Machine-learning estimates for materials that may not exist:

ML-r²SCAN+rVV10 gives Zn12GeSe13S3 [P1] (remark: without LO-TO splitting) a highest zone-center phonon frequency of 320 cm-1.

ML-r²SCAN+rVV10 gives a NbN (100) contact to SnSe monolayer a unrelaxed work of separation of 1.52 J/m².